Task: estimate the ML-DFT (r2SCAN) result for Zn$_3$HfTi$_2$N$_6$ in P31m.
Answer: electron mass (in the ab plane) 1.17 m_e

Task: estimate the ML-DFT (r2SCAN) result for Ho3Al5O12 in Ia-3d (at 300 K).
Answer: isochoric heat capacity 2.70 MJ/(m³ K)